{"compound": "SrTeSO", "space_group": "C2/c", "method": "ML-DFT (r2SCAN)", "conduction-band effective mass [m_e]": 0.4}
{"compound": "C12H14N2S6", "space_group": "P-1", "method": "ML-r2SCAN+rVV10", "conduction-band effective mass [m_e]": 3}